Neural-network predictions for materials that may not exist

In0.625Al0.375As/In0.375Al0.625As on InP(110)
functional: ML-HSE06 + SOC
remark: this method failed a lab check
barrier height for electrons going from In0.625Al0.375As to In0.375Al0.625As: 0.25 eV

In0.125Ga0.875As/In0.25Al0.75As0.375P0.625 heterojunction on In0.125Al0.875As(001)
functional: ML-HSE06 + SOC
remark: this method failed a lab check
barrier height for electrons going from In0.125Ga0.875As to In0.25Al0.75As0.375P0.625: 0.27 eV

In0.8125Al0.1875As/Al0.875Ga0.125As0.6875Sb0.3125 heterojunction on GaSb(001)
functional: ML-HSE06 + SOC
remark: this method failed a lab check
barrier height for electrons going from In0.8125Al0.1875As to Al0.875Ga0.125As0.6875Sb0.3125: 0.73 eV

AlAs0.0625P0.9375/MgS0.3125Te0.6875 heterojunction on In0.5Al0.5P(001)
functional: ML-HSE06 + SOC
remark: this method failed a lab check
barrier height for electrons going from AlAs0.0625P0.9375 to MgS0.3125Te0.6875: 0.58 eV

In0.1875Al0.8125As/AlP0.75Sb0.25 heterojunction on InP(001)
functional: ML-HSE06 + SOC
remark: this method failed a lab check
barrier height for electrons going from In0.1875Al0.8125As to AlP0.75Sb0.25: -0.37 eV

Si0.15625Ge0.84375/Si0.96875Ge0.03125 heterojunction on Ge(001)
functional: ML-HSE06 + SOC
remark: this method failed a lab check
barrier height for electrons going from Si0.15625Ge0.84375 to Si0.96875Ge0.03125: -0.76 eV

Cd0.4375Mg0.5625Se/AlAs0.6875Sb0.3125 heterojunction on InAs0.8125Sb0.1875(001)
functional: ML-HSE06 + SOC
remark: this method failed a lab check
barrier height for electrons going from Cd0.4375Mg0.5625Se to AlAs0.6875Sb0.3125: 0.24 eV

ZnSe0.9375Te0.0625/Si0.96875Sn0.03125 heterojunction on Si0.21875Ge0.78125(001)
functional: ML-HSE06 + SOC
remark: this method failed a lab check
barrier height for electrons going from ZnSe0.9375Te0.0625 to Si0.96875Sn0.03125: -0.56 eV